W2CrMn5P2 (P4/mbm) was studied in ML-r2SCAN, where its degree of spin polarisation at the Fermi energy equals 1 %.